Machine-learning estimates, not calculations

Fe on Si's site next to S on Si's site in silicon was studied in ML-estimated HSE06, where its binding energy at E_F = the valence band's top equals 0.5 eV.
Ge substituting for Al next to substitutional Te on the As sublattice in zinc-blende AlAs (F-43m) was studied in surrogate HSE06, where its equilibrium binding energy at mid-gap equals -0.49 eV.
Within ML-predicted HSE06, the C_Hf-Cu_Zr complex in HfZrO4 (Pc) (an ordered alloy) is found to have an energy gain upon C_Hf(+2) + Cu_Zr(+1) → C_Hf–Cu_Zr(+3) of 1.27 eV.
The 1NN complex of substitutional Na on the Si site with the Cu_i defect in α-quartz SiO2 was studied in ML-predicted HSE06, where its charge-neutral pair binding energy equals 7.68 eV.
Within ML-estimated HSE06, the Ta_La-K_i complex in hexagonal La2O3 (P-3m1) is found to have a fixed-charge binding energy (q = +3) of 0.19 eV.
Within surrogate HSE06, S on N's site next to a vacancy of Si in β-Si3N4 is found to have a binding energy for S_N(+1) + v_Si(-4) → S_N–v_Si(-3) of 4.84 eV.
A complex of Ga occupying one Al site and La substituting for Al at nearest-neighbour separation in 2H-AlN was studied in surrogate HSE06, where its binding energy in the neutral charge state equals 0.02 eV.
The Hf-on-Ga substitution paired with a single Sr atom replacing Ga at nearest-neighbour distance in wurtzite GaN (P63mc) was studied in estimated HSE06, where its complex binding energy for total charge 0 equals 0.54 eV.
A S_C substitution beside an indium atom occupying a silicon site in 3C-SiC was studied in surrogate HSE06, where its pair binding energy for a Fermi level at the conduction band's bottom equals 1.18 eV.
The N-on-O substitution as a nearest neighbour of the S-on-O substitution in baddeleyite (ZrO2) was studied in estimated HSE06, where its charge-neutral pair binding energy equals 0.55 eV.
Within estimated HSE06, P at a Si site paired with Ta at a Hf site in HfSiO4 (I41/amd) is found to have a neutral complex dissociation energy of 1.62 eV.
Within ML-HSE06, the 1NN complex of substitutional Zn on the Sn site with Cl substituting for O in cassiterite (SnO2) is found to have a defect-pair binding energy for Cl_O(+1) + Zn_Sn(0) → Cl_O–Zn_Sn(+1) of 1.49 eV.
A complex of the C_i defect and Be occupying one Al site at nearest-neighbour separation in α-Al2O3 was studied in ML-estimated HSE06, where its binding energy of the +3 complex equals 3.72 eV.
Within ML-HSE06, the 1NN complex of a single In atom replacing Hf with Y substituting for Hf in monoclinic HfO2 (P21/c) is found to have a binding energy in the neutral charge state of 1.06 eV.
Cu replacing a B atom paired with a Ga_N substitution in c-BN was studied in estimated HSE06, where its fixed-charge binding energy for Cu_B(-1) + Ga_N(+1) → Cu_B–Ga_N(0) equals 3.31 eV.
A nearest-neighbor pair of Si substituting for Ga and a Mo_Ga substitution in beta-Ga2O3 was studied in estimated HSE06, where its charge-conserving binding energy for Mo_Ga(+1) + Si_Ga(+1) → Mo_Ga–Si_Ga(+2) equals -0.33 eV.